Surrogate-model predictions

## ZrGe(010)/tetragonal HfO₂(001)
ML-r2SCAN+rVV10 results
remark: this method failed a lab check: work of separation
work of separation: 1.82 J/m²

## P63/mcm Ti5Si3(10-10) on Pm-3m TmTl(100)
ML-r2SCAN+rVV10 results
work of separation: 3.11 J/m²